Machine-learning estimates, not calculations

{"compound": "YCu5 (10-10) deposited on PdCoO2 (01-12)", "method": "estimated r2SCAN+rVV10", "work of separation per unit area [J m-2]": 2.9}
{"compound": "NbAs (001) deposited on Hf3Al3C5 (0001)", "method": "estimated r2SCAN+rVV10", "work of separation per unit area [J m-2]": 3.4}
{"compound": "R-3c GaF3(0001) on R-3 MgPdF6(0001)", "method": "estimated r2SCAN+rVV10", "work of separation per unit area [J m-2]": 1.4}
{"compound": "Cu3Al (001) deposited on Cu (111)", "method": "estimated r2SCAN+rVV10", "work of separation per unit area [J m-2]": 3.3}